A fitted model's guesses for materials that may not exist.

Crystal & Space group & Case & Theory & Formation energy [eV] \\
\hline
Ba$_2$HgTe$_2$ & P4/nmm, #129 & neutral missing tellurium atom (V$_\text{Te}$), Te-rich & ML-r²SCAN+rVV10 & 3.25 \\
Cu$_3$NiO(PO$_4$)$_2$ & P2$_1$/c, #14 & neutral missing oxygen atom (V$_\text{O}$), O-rich & ML-r²SCAN+U & 3.39 \\
Ca3Y2S6 & R-3m & neutral S vacancy, S-rich & ML-r²SCAN+rVV10 & 4.99 \\
ZnS & P3m1, #156 & neutral missing zinc atom (V$_\text{Zn}$), Zn-rich & ML-r²SCAN & 4.60 \\
CoTi2O2(NO4)2 & P21/c & neutral N vacancy, N-rich & ML-r²SCAN+U & 3.33 \\
Mg2PdPt9 & P4/mmm & neutral Mg vacancy, Mg-rich & ML-r²SCAN & 3.25 \\
Ca$_2$TiO$_4$ & Pbca, #61 & neutral missing calcium atom (V$_\text{Ca}$), Ca-rich & ML-r²SCAN & 9.25 \\
Ti7PN8 & Fm-3m & neutral Ti vacancy, Ti-rich & ML-r²SCAN & 4.01 \\
Hf$_2$Os$_2$AlSb & I$\bar{4}$2d, #122 & neutral missing osmium atom (V$_\text{Os}$), Os-rich & ML-r²SCAN & 2.19 \\
ZnAlSbTe & R3m, #160 & neutral missing antimony atom (V$_\text{Sb}$), Sb-rich & ML-r²SCAN & 3.74 \\
BaSrGdGaTe$_5$ & P3m1, #156 & neutral missing gadolinium atom (V$_\text{Gd}$), Gd-rich & ML-r²SCAN+rVV10 & 6.35 \\
FeSb$_4$ & C222$_1$, #20 & neutral missing antimony atom (V$_\text{Sb}$), Sb-rich & ML-r²SCAN & 1.27 \\